Formula & Symmetry & System & Functional & Result \\
\hline
AlGa$_2$BO$_6$ & P-1 & at 300 kelvin & ML-DFT (r2SCAN) & lattice thermal conductivity 14 W/(m K) \\
Ni$_{12}$Sn$_3$Te & P4/mmm & - & ML-DFT (r2SCAN) & plasmonic quality −ε1/ε2 at 633 nm 0.7 \\
SrLu$_2$Se$_4$ & Pnma & - & ML-hybrid DFT (HSE06) & estimated least direct gap 2.2 eV \\
Rb$_2$SiF$_6$ & Fm-3m & - & ML-r²SCAN + spin-orbit coupling & conduction spin splitting 0 meV \\
Tl2PtCl4 & P4/mmm & at 300 K & ML-r²SCAN+rVV10 & frequency below which heat is carried (90%) 65 cm-1 \\
CoAu2Al4 & R-3m & - & ML-DFT (r2SCAN) & largest atomic moment 1.0 μB \\
AlAu3 & C2/m & - & ML-DFT (r2SCAN) & absorption of a small sphere in water (400 to 700 nm) 18 μm²/μm³ \\
CaLaTiO$_4$ (011) surface & Aem2 & - & ML-r²SCAN+U & estimated gap at face 0.7 eV \\